CuAu3Y (P-4m2) | ML-DFT-r2SCAN | compression modulus 118 GPa
P63/mmc Pt2Si3(0001) on R-3m NaN3(01-12) | ML-r2SCAN+rVV10 with HSE06 band edges (remark: this method failed a lab check) | barrier height Φ$_{Bn}$ 2.09 eV
TeO$_3$ (Cc, No. 9) | ML-DFT-r2SCAN | shear elastic modulus 67 GPa
In$_2$CuSc$_2$ (R-3m, No. 166), (01-12) facet | ML-DFT-r2SCAN | work function φ 3.73 eV
crystalline RuZn on amorphous HfSiO$_4$, interfacial oxygen 4.5 nm⁻² | ML-DFT-r2SCAN (remark: a learned potential made the glass) | unrelaxed interfacial separation energy per unit area 1.45 J m-2
a-In$_{0.58}$Si$_{0.22}$Zn$_{0.2}$O$_{1.51}$ | ML-r2SCAN+rVV10 (remark: a learned potential made the glass) | per-atom formation energy -2.05 eV atom⁻¹
YAgS$_2$ (Pmm2, No. 25) | ML-DFT-r2SCAN | predicted VBM–CBM gap 1.70 eV
crystalline IrTc on amorphous ZrO$_2$, interfacial oxygen 4.5 nm⁻² | ML-DFT-r2SCAN (remark: a learned potential made the glass; this method failed a lab check) | effective workfunction Φ$_{eff}$ 4.98 eV
graphite/monolayer phosphorene | ML-r2SCAN+rVV10 with HSE06 band edges (remark: this method failed a lab check) | barrier height Φ$_{Bn}$ 0.74 eV
Pd$_4$Sr$_2$O$_9$F$_2$ (C2/m, No. 12), at 300 K | ML-DFT-r2SCAN | lattice thermal conductivity κ$_l$ in the absence of isotopic disorder 9.7 W/m-K
Pb(111)/monolayer PdSe$_2$ | ML-r2SCAN+rVV10 | unrelaxed separation energy per unit area 0.48 J m-2
ZnAg2GeS3O (R3) | ML-r2SCAN+rVV10 | predicted VBM–CBM gap 1.08 eV
Nb (Im-3m), dilute In solute | ML-DFT-r2SCAN | ΔH$_{sol}$ (elemental solute reference) -0.33 eV
Cu2PS4 (F-43m) | ML-DFT-r2SCAN | shear elastic modulus 21.9 GPa
Mg$_3$Sn on amorphous SiO$_2$ | ML-DFT-r2SCAN (remark: a learned potential made the glass; this method failed a lab check) | effective workfunction Φ$_{eff}$ 3.45 eV
BiAs$_7$Se$_{12}$ (C2/m, No. 12), V$_{\mathrm{Se}}$ defect, in the growth that favours it most | ML-r2SCAN+rVV10 with HSE06 band edges (remark: further charges may be stable) | midgap formation energy 0.88 eV
rock salt-type BaO(110)/NiAl(110) interface | ML-r2SCAN+rVV10 (remark: this method failed a lab check) | W$_{sep}$ 1.39 J m-2
BaCu$_2$O$_2$(001)/In(101) stack | ML-r2SCAN+rVV10 (remark: this method failed a lab check) | W$_{sep}$ 1.22 J m-2
Ca6Sc4Zn10MoO25 (Cc) | ML-DFT-r2SCAN | hole eff. mass 3.4 m_0
KTa$_{0.5}$Sb$_{0.5}$O$_3$/Li$_{0.5}$Ag$_{0.5}$Nb$_{0.25}$Sb$_{0.75}$O$_3$, coherently strained to (001)-oriented PbTiO$_3$ | an ML model of a dielectric-dependent hybrid + SOC (remark: this method failed a lab check) | conduction band step from KTa$_{0.5}$Sb$_{0.5}$O$_3$ to Li$_{0.5}$Ag$_{0.5}$Nb$_{0.25}$Sb$_{0.75}$O$_3$ -1.62 eV
Ta$_2$Si on top of CdSe(000-1) | ML-DFT-r2SCAN | interfacial energy 0.92 J m-2
a-Ge$_{40}$Se$_{47}$Si$_{13}$ | an ML model of a learned potential | mass density 4.21 g/cm³
Cd$_5$Hg$_7$ (C2/m, No. 12), (2 0 -1) facet | ML-DFT-r2SCAN | work function φ 4.07 eV
Mo$_3$ZrK$_2$O$_{12}$ (C2/c, No. 15) | ML-DFT-r2SCAN | isotropic average of the lattice thermal conductivity tensor at 300 K without isotopic disorder (phonon Boltzmann equation, r2SCAN meta-GGA) 0.94 W/m-K
RhLa$_2$As$_2$ (P6$_3$/mmc, No. 194) | ML-DFT-r2SCAN | room-temperature resistivity 92 uOhm cm
C$_{25}$H$_{24}$AgBr$_8$O$_3$As (P1, No. 1) | ML-r2SCAN+rVV10 | effective mass of electrons 5.5 m_0
ScCH4 (Immm) | ML-DFT-r2SCAN | free-carrier plasma frequency 3.45 eV
ordered AlAs$_{0.25}$P$_{0.75}$ (I-42m, No. 121), (1 0 2) facet | an ML model of the study of adsorption in HSE06+D4 (starting from r2SCAN's structures) | CO adsorption energy (HSE06+D4) -0.69 eV
NbYbO$_4$ (C2/c, No. 15) | ML-DFT-r2SCAN | effective mass of electrons 33 m_0
Si$_4$Po$_3$Bi$_6$Se$_2$ (I-4m2, No. 119) | ML-r2SCAN+rVV10 | free-carrier plasma frequency 1.78 eV
W$_2$MoLi$_2$Ba$_5$O$_{15}$ (P-43n, No. 218), (2 1 0) facet | ML-r2SCAN+rVV10 | IP 4.91 eV
a-Ge$_{14}$Se$_5$Si$_8$Te$_{73}$ | ML-r2SCAN+rVV10 (remark: a learned potential made the glass) | mass density 5.15 g/cm³